Estimated by a model fitted to DFT

According to estimated r2SCAN+rVV10, the Rb2Se3 (110) [Cmc21]/Er2O2Se (0001) [P-3m1] interface has a work of separation of 0.4 J/m².
At the estimated r2SCAN+rVV10 level, the CsPbBr3 (010) [Pnma]/BaSnO3 (100) [Pm-3m] interface shows a work of separation of 1.19 J/m².